Estimates, from a fitted model

Each compound, then its ML-estimated band gap E_g [eV]
LiGa(GeS3)2, 3.3
DyTaO3.88S0.12, 4.4
CuSbSCl2, 1.7
K4Rb3B7O14, 5.8
Sr0.97Mg0.03O, 5.7
Tm2HgSiSe4, 1.7
Na1.84Li0.16Ba2Se3, 2.9
K2Mo3S3O16, 3.0